Estimates, from a fitted model

Columns: ML-estimated static dielectric constant; ML-estimated modulus of elasticity [GPa]; ML-estimated fundamental band gap [eV]
Eu2 O7 Te2: 14.0 97 2.86
As3 Li1 O12 Zr2: 10.7 111 5.10
Na0.25K1.75MoO4: 6.5 37.9 4.67
Dy1 O3 Sb1: 13.1 87 3.28
Bi1 Er1 O3: 32.0 117 2.90
Ba3 Hf1 O9 Sn2 (P-3m1): 20.7 255 4.18
Ba1 Mg1 O5 Sm2: 20.4 171 4.86
Cs4 N3 Nb3 O20: 10.6 38.1 3.43